Calculated results with some random noise added

ferroelectric orthorhombic HfO2, complex of an Al_Hf substitution and substitutional Ti on the Hf sublattice | approximate HSE06 | transition level for 0/-1 relative to the VBM: 1.31 eV